Estimates, from a fitted model

# ML-estimated band gap E_g [electronvolts]; ML-estimated shear modulus [GPa]
K₃Eu₀.₉₉Ce₀.₀₁P₂O₈ = 3.2 29.8
FLaMnTe = 1.4 29.2
Hg₃K₂S₁₀Si₃ = 3.0 13.1
K₂Cd₀.₉₆Cu₀.₀₄Ge₂O₆ = 3.6 27.3
Cs0.2Rb0.8O1.87 = 2.0 6.9
In₅Se₁₂Tb₃ = 1.3 22.5
AlV4Se8 = 0.18 38.4
NaNbO₆Sc₂ = 4.3 71
As₄O₈Ti = 2.7 23.1
Zn₀.₈Ca₀.₂O = 3.5 37.4
Ag₅KP₂Se₈ = 1.8 11.1
Br₃CCa₂N₂Na = 4.7 12.3
Ni3Ta2O8 = 3.3 82
I3Nd3O6W = 2.7 30.8
Rb2SiP2 = 2.0 10.1
Ni₀.₅Zn₀.₅GeN₂ = 2.5 82